crystal & space group & functional & threshold energy for direct absorption of 1 per micrometer [eV] \\
\hline
Br6GaLiPb2 & R3, No. 146 & ML-r2SCAN+rVV10 shifted to the HSE06 gap & 3.45 \\
C16H15AgClAs3 & P-1, No. 2 & ML-r2SCAN+rVV10 shifted to the HSE06 gap & 3.65 \\
Bi2Br14Cs3Hg3I & Pm, No. 6 & ML-r2SCAN+rVV10 shifted to the HSE06 gap & 3.23 \\
Ag2BO4Sc & P-3, No. 147 & ML-r2SCAN shifted to the HSE06 gap & 3.51 \\
MgS3SbTl & P21/m, No. 11 & ML-r2SCAN+rVV10 shifted to the HSE06 gap & 2.05 \\
IO7Sr3 & Cm, No. 8 & ML-r2SCAN shifted to the HSE06 gap & 2.93 \\
AgF5K2OPb & I4mm, No. 107 & ML-r2SCAN shifted to the HSE06 gap & 1.86 \\
Br6IrLiSr & F-43m, No. 216 & ML-r2SCAN shifted to the HSE06 gap & 3.44 \\
Ge4Ni5O18Sr2Te & P-1, No. 2 & ML-r2SCAN+U shifted to the HSE06 gap & 4.52 \\
aluminum orthotantalate (AlTaO4) & P-6, No. 174 & ML-r2SCAN shifted to the HSE06 gap & 5.57 \\
Ca3O9Sc2Te & P63mc, No. 186 & ML-r2SCAN shifted to the HSE06 gap & 5.34 \\
Cs5F8La & I-4m2, No. 119 & ML-r2SCAN shifted to the HSE06 gap & 7.69 \\
LuO7RbSb2 & Imma, No. 74 & ML-r2SCAN shifted to the HSE06 gap & 4.30 \\
PrB2O4Br & P-1 & ML-r2SCAN shifted to the HSE06 gap & 5.94 \\
BaCdNaO12PuS2 & P-1, No. 2 & ML-r2SCAN shifted to the HSE06 gap & 3.24 \\
BaCl2O8 & I-4, No. 82 & ML-r2SCAN shifted to the HSE06 gap & 8.35 \\
CoF6Ti & C2, No. 5 & ML-r2SCAN+U shifted to the HSE06 gap & 3.93 \\
Ca4GeSi & R-3m, No. 166 & ML-r2SCAN shifted to the HSE06 gap & 1.21 \\
BaY2S4 & Cmcm & ML-r2SCAN+rVV10 shifted to the HSE06 gap & 2.91 \\
AsCs3Se4 & Pnma, No. 62 & ML-r2SCAN shifted to the HSE06 gap with spin–orbit coupling & 2.45 \\
AgPS3 & C2/m, No. 12 & ML-r2SCAN+rVV10 shifted to the HSE06 gap & 2.69 \\
NaP3 & C2221, No. 20 & ML-r2SCAN shifted to the HSE06 gap & 2.26 \\
Br8ClFr5Tc & Cmc21, No. 36 & ML-r2SCAN+rVV10 shifted to the HSE06 gap & 2.96 \\
Br3F10Na3Sn3Sr2 & P-1, No. 2 & ML-r2SCAN shifted to the HSE06 gap & 4.16 \\